Surrogate-model predictions

{"compound": "4H-SiC", "system": "silicon antisite on the carbon site adjacent to rhenium at the carbon position", "method": "ML-estimated HSE", "remark": "shallow levels aren't counted", "Ec − ε(+/0) [eV]": 0.62}
{"compound": "2H-MoS2", "space_group": "P6_3/mmc, #194", "system": "interstitial oxygen atom adjacent to lanthanum at the molybdenum position", "method": "ML-predicted HSE", "remark": "shallow levels aren't counted", "Ec − ε(0/-) [eV]": 1.06}
{"compound": "A-type La2O3", "system": "indium at the lanthanum position adjacent to carbon at the oxygen position", "method": "estimated HSE", "remark": "shallow levels aren't counted", "Ec − ε(4+/2+) [eV]": 2.43}
{"compound": "rhombohedral LaAlO3", "system": "lanthanum-site vacancy adjacent to molybdenum at the aluminum position", "method": "estimated HSE", "remark": "shallow levels aren't counted", "Ec − ε(3+/2+) [eV]": 5.29}
{"compound": "bixbyite In2O3", "space_group": "Ia-3, #206", "system": "native oxygen interstitial adjacent to lithium at the indium position", "method": "ML-estimated HSE", "remark": "shallow levels aren't counted", "Ec − ε(2+/+) [eV]": 2.07}
{"compound": "alpha-SnO", "space_group": "P4/nmm", "system": "C on O's site next to Na on Sn's site", "method": "ML-predicted HSE", "remark": "shallow levels aren't counted", "Ec − ε(4+/3+) [eV]": 0.26}
{"compound": "InGaZnO4", "space_group": "P2/m", "system": "P on O's site next to a vacancy of Ga, an ordered alloy", "method": "estimated HSE", "remark": "shallow levels aren't counted", "Ec − ε(+/0) [eV]": 0.47}
{"compound": "monoclinic HfO2", "space_group": "P2_1/c, #14", "system": "interstitial copper atom adjacent to fluorine at the oxygen position", "method": "ML-HSE", "remark": "shallow levels aren't counted", "Ec − ε(3+/2+) [eV]": 3.62}
{"compound": "monoclinic ZrO2", "space_group": "P2_1/c, #14", "system": "nitrogen at the oxygen position adjacent to beryllium at the zirconium position", "method": "ML-HSE", "remark": "shallow levels aren't counted", "Ec − ε(2+/+) [eV]": 3.04}
{"compound": "cuprite Cu2O", "system": "zirconium at the copper position adjacent to nitrogen at the oxygen position", "method": "ML-predicted HSE", "remark": "shallow levels aren't counted", "Ec − ε(+/0) [eV]": 1.9}
{"compound": "quartz (SiO2)", "space_group": "P3_221, #154", "system": "calcium at the silicon position adjacent to boron at the silicon position", "method": "ML-HSE", "remark": "shallow levels aren't counted", "Ec − ε(+/0) [eV]": 6.93}
{"compound": "beta-Si3N4", "space_group": "P6_3/m, #176", "system": "interstitial hydrogen atom adjacent to lanthanum at the silicon position", "method": "surrogate HSE", "remark": "shallow levels aren't counted", "Ec − ε(0/2-) [eV]": 1.55}
{"compound": "C", "space_group": "Fd-3m", "system": "Ga on C's site next to interstitial H", "method": "ML-HSE", "remark": "shallow levels aren't counted", "Ec − ε(0/-) [eV]": 1.01}
{"compound": "2H-WSe2", "system": "interstitial lithium atom adjacent to indium at the tungsten position", "method": "ML-predicted HSE", "remark": "shallow levels aren't counted", "Ec − ε(0/-) [eV]": 1.21}
{"compound": "wurtzite GaN", "space_group": "P6_3mc, #186", "system": "interstitial fluorine atom adjacent to hafnium at the gallium position", "method": "surrogate HSE", "remark": "shallow levels aren't counted", "Ec − ε(2+/+) [eV]": 2.99}
{"compound": "monoclinic HfZrO4", "space_group": "Pc, #7", "system": "indium at the zirconium position adjacent to carbon at the oxygen position, chemically ordered alloy", "method": "estimated HSE", "remark": "shallow levels aren't counted", "Ec − ε(3+/+) [eV]": 2.48}